Values estimated by a neural network for materials that may not exist (not calculations)

Crystal, Functional, Specific interface energy γi [J m-2]
Pt₃Te₄ deposited on Si(111), ML-r2SCAN meta-GGA, -0.22
Sn on CdSe(0001), ML-r2SCAN meta-GGA, 0.22
HfRu deposited on GaP(001), ML-r2SCAN meta-GGA, 0.99
"LaIr₂ deposited on Si(110), with Sb segregated at the interface", ML-r2SCAN meta-GGA, -0.13
"Y₂C deposited on Si(111), with La segregated at the interface", ML-r2SCAN meta-GGA, -0.55
V₃Ge deposited on AlN(0001), ML-r2SCAN meta-GGA, 2.39
"Sc₃In deposited on Si(110), with Zn segregated at the interface", ML-r2SCAN meta-GGA, -0.66
TiZn₃ deposited on ZnS(001), ML-r2SCAN meta-GGA, 0.42
V on β-Ga2O3(-201), ML-r2SCAN meta-GGA, -2.59
Ti₂Pd deposited on c-BN(001), ML-r2SCAN meta-GGA, 2.29
Au₅Sn deposited on β-Ga₂O₃(100), ML-r2SCAN meta-GGA, 0.97
ErSi deposited on 4H-SiC(0001̄), ML-r2SCAN meta-GGA, 2.02